Calculated results with some random noise added

| Crystal | System | Method | Eb ((As_N-S_N)^{••} from As_N^{•} + S_N^{•}, energy released on pairing) [eV] |
|---|---|---|---|
| wurtzite GaN | S_N–As_N | approximate HSE06 | -0.37 |